These calculated values have been blurred a little, so none is exact.

Using approximate HSE, we find that the (0/+1) thermodynamic transition level above the valence band edge for La on Hf's site next to Si on Hf's site in HfO2 (Pca21) (remark: the host may rearrange around La_Hf–Si_Hf(+1)) is 0.56 eV.
Modelling S on O's site next to S on O's site in monoclinic HfO2 (P21/c) (remark: a level of S_O–S_O may be missing) with approximate PBE0, one finds that the (0/+2) thermodynamic transition level above the valence band edge is about 3.31 eV.
When the K(Sn)–V(O) pair in tetragonal OSn (remark: at or just beyond a band edge in HSE06) is treated with approximate r²SCAN, the (−1/+1) thermodynamic transition level above the valence band edge is about 0.4 eV.
Approximate PBE0 (−1/0) thermodynamic transition level above the valence band edge for the Be(Al)–Y(Al) pair in wurtzite AlN: 1.4 eV.
For the C(O)–V(O) pair in monoclinic HfO2 (No. 14), the (0/+4) thermodynamic transition level above the valence band edge expected from approximate HSE is about 2.3 eV.
With the approximate r²SCAN functional, the (+1/+2) thermodynamic transition level above the valence band edge for the Al(Si)–Si(i) pair in diamond cubic Si (No. 227) (remark: Al_Si–Si_i(+2) has rearranged away from the named sites; Al_Si–Si_i(+1) has rearranged away from the named sites) works out to -0.21 eV.
As for the B(Ga)–Li(Ga) pair in hexagonal GaN (remark: the host may rearrange around B_Ga–Li_Ga(+2); the host may rearrange around B_Ga–Li_Ga(+1)), the (+1/+2) thermodynamic transition level above the valence band edge with approximate r²SCAN comes out at -0.7 eV.
In the approximate PBE0 description of Sc on Al's site next to a vacancy of Al in wurtzite AlN (P63mc) (remark: Sc_Al–v_Al can rearrange into a lower defect), the (−1/0) thermodynamic transition level above the valence band edge is about 1.64 eV.
Approximate r²SCAN (+1/+2) thermodynamic transition level above the valence band edge for Ga on As's site next to O on As's site in zinc-blende GaAs (F-43m) (remark: at or just beyond a band edge in HSE06): about 0.02 eV.
For the (+2/+3) thermodynamic transition level above the valence band edge of the V(Si)–O(i) pair in beta-N4Si3 (No. 176) (remark: v_Si–O_i(+2) can rearrange into a lower defect; v_Si–O_i can rearrange into a lower defect), approximate HSE yields 0.27 eV.
The (−1/0) thermodynamic transition level above the valence band edge obtained with approximate HSE for the La(Ca)–F(i) pair in fluorite CaF2 (remark: the host may rearrange around La_Ca–F_i(-1)) is 8.9 eV.
The approximate HSE number for the (−1/+1) thermodynamic transition level above the valence band edge of the Ge(Zr)–Nb(Zr) pair in monoclinic O2Zr is 3.51 eV.
If you need the (+4/+6) thermodynamic transition level above the valence band edge for the C(O)–Zr(Hf) pair in o-HfO2 (No. 29) (remark: C_O–Zr_Hf(+6) has rearranged away from the named sites; the host may rearrange around C_O–Zr_Hf(+6); C_O–Zr_Hf(+6) may not be converged; the host may rearrange around C_O–Zr_Hf(+4); C_O–Zr_Hf(+4) may not be converged), approximate PBE0 gives about 3.41 eV.
The approximate HSE result for the (+1/+2) thermodynamic transition level above the valence band edge of the Ca(Y)–N(O) pair in cubic O3Y2 (No. 206) is about 2.1 eV.
Using approximate r²SCAN, we find that the (−1/0) thermodynamic transition level above the valence band edge for the C(B)–O(N) pair in h-BN is 4.40 eV.
Applied to the C(O)–Sn(Si) pair in quartz (O2Si) (No. 154) (remark: C_O–Sn_Si(+3) may not be converged; C_O–Sn_Si(+2) may not be converged; the host may rearrange around C_O–Sn_Si(+2)), approximate PBE0 gives the (+2/+3) thermodynamic transition level above the valence band edge as 0.15 eV.
